# Neural-network predictions for possibly hypothetical materials

We ran ML-r2SCAN+rVV10 on bilayer AuSI (remark: this method failed a lab check) and found that its work of separation is 0.264 J/m².

When Ta$_{2}$CuSe$_{4}$ (2L) is calculated with ML-r2SCAN+rVV10 (remark: this method failed a lab check), the work of separation is 0.390 J/m².

We ran ML-r2SCAN+rVV10 on bilayer Mn2Bi2S5 (remark: this method failed a lab check) and found that its work of separation is 0.360 J/m².

We ran ML-r2SCAN+rVV10 on bilayer Ge5S2Br6 (remark: this method failed a lab check) and found that its work of separation is 0.255 J/m².

When HfTe$_{2}$ (2L) is calculated with ML-r2SCAN+rVV10 (remark: this method failed a lab check), the work of separation is 0.310 J/m².

We ran ML-r2SCAN+rVV10 on AgCN$_{2}$H$_{3}$ (2L) (remark: this method failed a lab check) and found that its work of separation is 0.357 J/m².

When bilayer HfTeS is calculated with ML-r2SCAN+rVV10 (remark: this method failed a lab check), the work of separation is 0.278 J/m².

We ran ML-r2SCAN+rVV10 on Ti$_{2}$PTe$_{2}$ (2L) (remark: this method failed a lab check) and found that its work of separation is 0.371 J/m².

We ran ML-r2SCAN+rVV10 on LuGeTe (2L) (remark: this method failed a lab check) and found that its work of separation is 0.379 J/m².

We ran ML-r2SCAN+rVV10 on TlTa$_{2}$S$_{4}$ (2L) (remark: this method failed a lab check) and found that its work of separation is 0.387 J/m².

When CdPSe$_{3}$ (2L) is calculated with ML-r2SCAN+rVV10 (remark: this method failed a lab check), the work of separation is 0.249 J/m².

We ran ML-r2SCAN+rVV10 on Sn$_{2}$PS$_{2}$ (2L) (remark: this method failed a lab check) and found that its work of separation is 0.339 J/m².

When bilayer HfNBr is calculated with ML-r2SCAN+rVV10 (remark: this method failed a lab check), the work of separation is 0.254 J/m².

When CdBr$_{2}$ (2L) is calculated with ML-r2SCAN+rVV10 (remark: this method failed a lab check), the work of separation is 0.185 J/m².

We ran ML-r2SCAN+rVV10 on TiSiTe$_{4}$ (2L) (remark: this method failed a lab check) and found that its work of separation is 0.340 J/m².

We ran ML-r2SCAN+rVV10 on Ni(OH)$_{2}$ (2L) (remark: this method failed a lab check) and found that its work of separation is 0.643 J/m².

When a two-layer VCoTe2 slab is calculated with ML-r2SCAN+rVV10 (remark: this method failed a lab check), the work of separation is 0.370 J/m².

We ran ML-r2SCAN+rVV10 on CaI$_{2}$(H$_{2}$O)$_{2}$ (2L) (remark: this method failed a lab check) and found that its work of separation is 0.326 J/m².

We ran ML-r2SCAN+rVV10 on BiAsO$_{4}$ (2L) (remark: this method failed a lab check) and found that its work of separation is 0.437 J/m².

We ran ML-r2SCAN+rVV10 on RhSe (2L) (remark: this method failed a lab check) and found that its work of separation is 0.541 J/m².

When NbZnSe$_{4}$ (2L) is calculated with ML-r2SCAN+rVV10 (remark: this method failed a lab check), the work of separation is 0.366 J/m².

We ran ML-r2SCAN+rVV10 on ThSe$_{3}$ (2L) (remark: this method failed a lab check) and found that its work of separation is 0.277 J/m².

We ran ML-r2SCAN+rVV10 on bilayer NbTe4I (remark: this method failed a lab check) and found that its work of separation is 0.284 J/m².

When VTe$_{2}$ (2L) is calculated with ML-r2SCAN+rVV10 (remark: this method failed a lab check), the work of separation is 0.361 J/m².